Throughout this document, values are a machine-learned model's estimates of what the named functional would produce, not calculations or measurements. Some random noise has been added.

Note on an extra C atom between lattice sites sitting between the AuSn film and the Si(001) surface (remark: an idealized interface): segregation energy (final minus initial energy as the dopant leaves the semiconductor interior for the best interface site) with ML-r2SCAN is -1.33 eV.
As for one F atom in an interstitial position next to Bi substituting for Ti in anatase TiO2, the neutral binding energy (referenced to the two isolated neutral defects, positive if pairing is favoured) with ML-HSE06 comes out at 3.07 eV.
The ML-r2SCAN+rVV10 value of the separation energy per unit area (after relaxation, impurity kept on the side that minimizes the energy) for the Cd(0001)/TiO2-ended BaTiO3(001) (cubic perovskite structure) boundary decorated with 13.7 O atoms per square nanometre (remark: this method failed a lab check: a work of adhesion's change between two substrates) is 0.6 J/m2.
Question: For Pt(001) on X1 oxyorthosilicate-type La2SiO5(100) with an amount of F equivalent to 0.54 ML between them (remark: this method failed a lab check: a work of adhesion's change between two substrates), what is the relaxed work of adhesion in ML-r2SCAN+rVV10? Answer: 1.3 J/m².
As for the nearest-neighbour configuration of an extra Cl atom between lattice sites and an interstitial Au atom in wurtzite BeO, the pair dissociation energy (energy needed to split the neutral pair into isolated neutral defects) with ML-HSE06 comes out at 1.2 eV.
For the defect binding energy (pair and separate parts all uncharged, positive means bound) of the Pd interstitial with As at a site normally held by S as its nearest neighbour in bulk 2H-WS2, ML-HSE06 yields about 1.1 eV.
ML-r2SCAN | an interface between Ti3Ga and Si(111) containing Ta at an interstitial site (remark: an idealized interface) | segregation energy (final minus initial energy as the dopant leaves the semiconductor interior for the best interface site) | about -3.7 eV
Using ML-r2SCAN, we find that the segregation energy (dopant energy at the best interface site minus that inside the semiconductor) for the PtSn2/Si(001) heterointerface hosting an extra Zr atom between lattice sites (remark: an idealized interface) is -2.4 eV.
Within ML-r2SCAN, the segregation energy per dopant atom for an extra vanadium atom between lattice sites at the interface between Pd and Si(110) (remark: an idealized interface) comes to -1.76 eV.
ML-r2SCAN+rVV10 impurity-modified work of separation for Pt(001)/PdCoO2(01-12) (delafossite structure) with B impurities at 2.9e14 cm⁻² between film and substrate (remark: this method has passed no lab check, and failed one on pairs that react): about 2.50 J/m².
